| formula | space group | case | method | remark | result |
|---|---|---|---|---|---|
| CaZrSi2O7 | C2 | Fe on O's site | ML-DD-RSH-CAM | further charges may be stable | charge-state transition level (0/+1) referenced to the VBM 5.5 eV |
| tetragonal BeMgS2 | I-42d | point defect Na_Be, under the most favorable growth conditions for the defect | ML-r²SCAN with HSE06 band edges | further charges may be stable | formation energy ΔEf with the Fermi level at the center of the bandgap 0.9 eV |